- Cu host with As solute at T = 850 K: ML-r2SCAN meta-GGA ΔG_seg (bulk → GB) -0.58 eV
- Cu host with Ga solute at T = 700 K: ML-r2SCAN meta-GGA ΔG_seg (bulk → GB) -0.22 eV
- Mo host with C solute at T = 750 K: ML-r2SCAN meta-GGA ΔG_seg (bulk → GB) -2.23 eV
- Cu host with Hg solute at T = 450 K: ML-r2SCAN meta-GGA ΔG_seg (bulk → GB) -0.54 eV